# Predictions of a model fitted to DFT (not calculations)

non-crystalline In0.71Ga0.22Si0.07O1.535 was studied in ML-r2SCAN+rVV10 (remark: a learned potential made the glass), where its density equals 6.26 g/cm³.